Machine-learning estimates, not calculations

Calculations on platinum monogermanide (011)/lead (100) with ML-predicted r²SCAN+rVV10 yield a work of separation of 1.3 J/m².
With ML-predicted r²SCAN+rVV10, we obtain for hexagonal niobium nitride (10-10)/trinickel diselenide (10-11) a work of separation of 1.3 J/m².
Calculations on aluminum (100)/scandium monosulfide (100) with ML-predicted r²SCAN+rVV10 yield a work of separation of 1.1 J/m².
Calculations on ditantalum silicide (101)/Hf5Ge3 (10-11) with ML-predicted r²SCAN+rVV10 yield a work of separation of 4.2 J/m².
Calculations on calcium oxide (100)/KPrTe2 (0001) with ML-predicted r²SCAN+rVV10 yield a work of separation of 0.3 J/m².
Calculations on PrHg (110)/Nb3Au (100) with ML-predicted r²SCAN+rVV10 yield a work of separation of 2.6 J/m².
Calculations on ditellurium pentoxide (001)/MgPdF6 (01-12) with ML-predicted r²SCAN+rVV10 yield a work of separation of 1 J/m².
Calculations on copper (100)/copper cadmium tin sulfide (001) with ML-predicted r²SCAN+rVV10 (remark: this method failed a lab check: work of separation) yield a work of separation of 1.6 J/m².
Calculations on LuPd (111)/chromium (100) with ML-predicted r²SCAN+rVV10 yield a work of separation of 2.7 J/m².
Calculations on Ti8C5 (0001)/cuprous oxide (111) with ML-predicted r²SCAN+rVV10 (remark: this method failed a lab check: work of separation) yield a work of separation of 5.5 J/m².
Calculations on thorium disulfide (100)/lead sulfide (100) with ML-predicted r²SCAN+rVV10 yield a work of separation of 0.3 J/m².
Calculations on ThGe (100)/tungsten mononitride (10-10) with ML-predicted r²SCAN+rVV10 yield a work of separation of 1.8 J/m².
With ML-predicted r²SCAN+rVV10, we obtain for Pm-3m TbZn(110) on R-3m RbHoO2(0001) (remark: this method failed a lab check: work of separation) a work of separation of 0.3 J/m².
Calculations on gallium (111)/gold (100) with ML-predicted r²SCAN+rVV10 yield a work of separation of 2.3 J/m².
With ML-predicted r²SCAN+rVV10, we obtain for iron monostannide (20-21)/lithium (110) a work of separation of 1.7 J/m².
With ML-predicted r²SCAN+rVV10, we obtain for Pnma Cr3C2(001) on R-3m Ti8C5(01-12) a work of separation of 4 J/m².
With ML-predicted r²SCAN+rVV10, we obtain for gallium phosphide (100)/aluminum arsenide (100) a work of separation of 2.3 J/m².
With ML-predicted r²SCAN+rVV10, we obtain for rhodium (100)/titanium nickel tin (100) (remark: this method failed a lab check: work of separation) a work of separation of 4.5 J/m².
Calculations on trigonal lanthanum oxide (0001)/gadolinium niobate (010) with ML-predicted r²SCAN+rVV10 yield a work of separation of 1.5 J/m².
Calculations on cubic tantalum nitride (100)/SrHg (110) with ML-predicted r²SCAN+rVV10 yield a work of separation of 1.3 J/m².
Calculations on molybdenum digermanide (101)/La10Si8O3 (10-10) with ML-predicted r²SCAN+rVV10 yield a work of separation of 2.6 J/m².
With ML-predicted r²SCAN+rVV10, we obtain for Fm-3m ScS(100) on Ibam Na3AgO2(001) (remark: this method failed a lab check: work of separation) a work of separation of 1.1 J/m².
With ML-predicted r²SCAN+rVV10, we obtain for vanadium monoboride (010)/scandium trialuminide (110) a work of separation of 4.2 J/m².
Calculations on a film of nickel (001) on calcium oxide (110) (rock salt structure) with ML-predicted r²SCAN+rVV10 (remark: this method failed a lab check: a work of adhesion's change between two substrates) yield a work of separation of 1.9 J/m².